Surrogate-model predictions.

ML-HSE06 + SOC run on Al0.25Ga0.75As0.4375P0.5625/ZnS0.1875Se0.8125, (001) orientation, at the in-plane lattice constant of GaAs (remark: this method failed a lab check) finished: valence band offset (Al0.25Ga0.75As0.4375P0.5625 relative to ZnS0.1875Se0.8125) = 0.7 eV
ML-HSE06 + SOC run on InAs/GaAs0.1875Sb0.8125, (001) orientation, at the in-plane lattice constant of In0.125Al0.875As (remark: this method failed a lab check) finished: valence band offset (InAs relative to GaAs0.1875Sb0.8125) = -0.6 eV
ML-HSE06 + SOC run on In0.8125Ga0.1875P/In0.25Ga0.75As0.25Sb0.75, (001) orientation, at the in-plane lattice constant of InP (remark: this method failed a lab check) finished: valence band offset (In0.8125Ga0.1875P relative to In0.25Ga0.75As0.25Sb0.75) = -1.1 eV
ML-HSE06 + SOC run on In0.1875Al0.8125As/GaAs, (001) orientation, at the in-plane lattice constant of InP (remark: this method failed a lab check) finished: valence band offset (In0.1875Al0.8125As relative to GaAs) = -0.5 eV
ML-HSE06 + SOC run on In0.125Ga0.875As0.25Sb0.75/Al0.125Ga0.875As, (001) orientation, at the in-plane lattice constant of GaSb (remark: this method failed a lab check) finished: valence band offset (In0.125Ga0.875As0.25Sb0.75 relative to Al0.125Ga0.875As) = 0.2 eV
ML-HSE06 + SOC run on CdSe/InAs0.25P0.75, (001) orientation, at the in-plane lattice constant of GaSb (remark: this method failed a lab check) finished: valence band offset (CdSe relative to InAs0.25P0.75) = -0.6 eV
ML-HSE06 + SOC run on GaAs0.4375P0.5625/In0.75Al0.25P, (110) orientation, at the in-plane lattice constant of GaP (remark: this method failed a lab check) finished: valence band offset (GaAs0.4375P0.5625 relative to In0.75Al0.25P) = 0.1 eV
ML-HSE06 + SOC run on ZnO/In0.125Al0.875N, (0001) orientation, at the in-plane lattice constant of Al0.625Ga0.375N (remark: this method failed a lab check) finished: valence band offset (ZnO relative to In0.125Al0.875N) = 0.6 eV